compound & symmetry & system & functional & remark & result \\
\hline
Fe(110)/Y-terminated aluminium diboride-type YB2(11−21) interface & - & - & ML-r2SCAN+rVV10 & this method failed a lab check & work of separation 2.9 J/m2 \\
amorphous Fe54B39W7 & - & - & ML-DFT-r2SCAN & a learned potential made the glass; the modulus is about 15% above a fully relaxed glass's & Young's modulus of elasticity 228 GPa \\
MgZr5As2 & Immm, no. 71 & (001)-oriented surface & ML-DFT-r2SCAN & - & WF 3.5 eV \\
Mg2Cu2Si & R-3, no. 148 & - & ML-DFT-r2SCAN & - & predicted band gap 0.0 eV \\